- Y2Mg6Al (P-3m1, #164): ML-r²SCAN permittivity at 633 nm (ε2) 18.8
- Pt2ZnAl2 (P4/mbm, #127): ML-r²SCAN permittivity at 633 nm (ε2) 22.4
- Zr6SiAs2 (P-62m, #189): ML-r²SCAN permittivity at 633 nm (ε2) 27.2
- Ti2AlGe3 (Amm2): ML-r²SCAN permittivity at 633 nm (ε2) 23.2
- La2CoGaAs (Cm, #8): ML-r²SCAN+rVV10 permittivity at 633 nm (ε2) 15.4
- YNbC2 (P2/c, #13): ML-r²SCAN permittivity at 633 nm (ε2) 14.1
- Ca6Zn4As5 (Amm2): ML-r²SCAN+rVV10 permittivity at 633 nm (ε2) 7.2
- Ir5C4O (Immm, #71): ML-r²SCAN permittivity at 633 nm (ε2) 14.8
- YSc7Zn4Pd4C4 (P1, #1): ML-r²SCAN permittivity at 633 nm (ε2) 16.9
- Zr3RhCu (I4mm, #107): ML-r²SCAN permittivity at 633 nm (ε2) 25.2
- Ba2Al3Ga2 (C2/m): ML-r²SCAN permittivity at 633 nm (ε2) 19.0
- BaAg2Sn (R-3m, #166): ML-r²SCAN permittivity at 633 nm (ε2) 12.6